Source of all values: a machine-learned model estimating the named method's output, not calculations or measurements. Some random noise has been added.

Modelling the complex formed when one cobalt atom in an interstitial position joins the dopant-decorated vacancy C3V in diamond cubic Si (Fd-3m) with estimated DFT-HSE06, one finds that the capture energy (drop in energy on adding one neutral interstitial to the neutral cluster) is 2.1 eV.
If estimated DFT-HSE06 is used for the PC3V cluster in diamond-cubic Ge (Fd-3m), the resulting total binding energy (energy released on assembling the neutral cluster from isolated neutral defects) is about 1.8 eV.
The entry for ruthenium at a substitutional site complexed with iron at a substitutional site in Si-I records the estimated DFT-HSE06 pair binding energy (positive if bound) for neutral defects as about 1.1 eV.
For a system consisting of Cl on Si's site next to interstitial Mo in diamond cubic Si (Fd-3m), the estimated DFT-HSE06 binding energy of the complex (positive if bound) for neutral pair from neutral constituents is 1.8 eV.
Going by estimated DFT-HSE06, the vacancy-dopant cluster binding energy (amount by which the neutral cluster lies below all its isolated neutral parts) for a vacancy decorated with three Be and one Zn on adjacent substitutional sites in diamond-cubic Ge should be 2.88 eV.
The binding energy of the added interstitial for the Ta_i defect attached to a cluster of three As substituted next to a vacancy in diamond-cubic germanium (remark: all defects neutral), according to estimated DFT-HSE06, is about 2.4 eV.
The estimated DFT-HSE06 number for the pairing energy (neutral defects, isolated defects minus complex) of S on Si's site next to interstitial Ru in zinc-blende SiGe (F-43m, an ordered alloy) is 1.01 eV.
The interstitial-to-cluster binding energy obtained with estimated DFT-HSE06 for the titanium interstitial trapped by a vacant site bordered by four Zn in substitutional positions in Si (remark: all defects neutral) is about 1.4 eV.
The estimated DFT-HSE06 functional places the pair binding energy for neutral pair from neutral constituents (positive = bound) for a complex of a C interstitial and substitutional Ca in silicon at about 2.7 eV.
Our estimated DFT-HSE06 estimate of the E$_{b}$ (neutral pair from neutral constituents, isolated defects minus complex) for Mn on Si's site next to vanadium on Si's site in diamond cubic Si (Fd-3m) is about 3.10 eV.
For a system consisting of Bᵢ-Re_Si in silicon, the estimated DFT-HSE06 E_bind (neutral defects, positive if bound) is about 2.7 eV.
In this work, the pairing energy for neutral defects (isolated defects minus complex) for a C interstitial defect next to a N interstitial defect (C_i–N_i) in diamond cubic Si at the estimated DFT-HSE06 level is about 2.4 eV.
